Properties predicted by machine learning for possibly hypothetical materials:

Crystal  Space group  System  Method  Remark  Result
Ga2La4O9 cuspidine  -  Ga_La–La_Ga double antisite, charge: 0  ML-DFT (r2SCAN)  -  site-exchange energy for two neighboring atoms 3.30 eV
MgY contact to 3C-SiC (110)  -  -  ML-DFT (r2SCAN)  -  interfacial energy per unit area (γ_int) 1.16 J m⁻²
monoclinic Ti2SnH10C7O11  Cm  (021)-oriented surface  ML-r²SCAN+rVV10  -  ionization potential (IP) 6.29 eV
orthorhombic Bi3Li  Pmmm  neutral Li monovacancy (VLi), Li-rich  ML-r²SCAN+rVV10  -  E_f 0.94 eV
a-Hf-Si-Zr-Ge-O (cation ratio Hf:Si:Zr:Ge = 61:20:12:7)  -  -  ML-DFT (r2SCAN)  a learned potential made the glass  static k value 14.6
TlCuHfS3  Cmcm  temperature: 300  ML-DFT (r2SCAN)  -  direction-averaged phonon thermal conductivity of the isotopically pure crystal at room temperature from the Boltzmann transport equation with r2SCAN 1.47 W/(m·K)
rhombohedral AuIn8Pd3  R-3  -  ML-r²SCAN+rVV10  -  unscreened plasma frequency 6.05 eV
monoclinic C12H19Cl3O3Si2  P2  -  ML-DFT (r2SCAN)  -  direction-averaged coefficient of linear thermal expansion (CLTE) at room temperature 25.7 10⁻⁶/K
trigonal O16RuTi7  P-3c1  -  ML-DFT (r2SCAN)  -  G-modulus 108 GPa
orthorhombic AgBiSr  Pnma  (210)-oriented surface  ML-DFT (r2SCAN)  -  surface energy per unit area 0.54 J m⁻²
SrLaAg10  Pmmm  (001) surface  ML-RPBE  -  DFT-RPBE adsorption energy E_ads of S -2.10 eV
C7H3YO4Pb  P-1  -  ML-r²SCAN+rVV10  -  electron effective mass m* 3.1 m_e
BiOI bilayer  -  -  ML-r²SCAN+rVV10  this method failed a lab check  work of separation W_sep 0.270 J m⁻²
P impurity in Cu at T = 700 K  -  -  ML-DFT (r2SCAN)  -  ΔG_seg at grain boundaries -0.85 eV
cubic Co3Ga5Rh8  Pm-3m  neutral Co monovacancy (VCo), Co-rich  ML-DFT (r2SCAN)  -  E_f 0.82 eV
MnAlF5  C2/c  -  ML-hybrid DFT (HSE06)  -  estimated band gap 6.05 eV